Surrogate-model predictions

{"compound": "4H-silicon carbide", "system": "N–Co complex (N(C)–Co(i))", "method": "estimated HSE06", "remark": "shallow levels aren't counted", "transition level above valence band (+1/0) [eV]": 2.31}
{"compound": "monoclinic hafnia", "system": "Ti–Cr complex (Ti(Hf)–Cr(i))", "method": "ML-HSE06", "remark": "shallow levels aren't counted", "transition level above valence band (+2/+1) [eV]": 2.84}
{"compound": "theta-aluminum oxide", "space_group": "C2/m", "system": "F–Ge complex (FO–GeAl)", "method": "surrogate HSE06", "remark": "shallow levels aren't counted", "transition level above valence band (+2/0) [eV]": 3.88}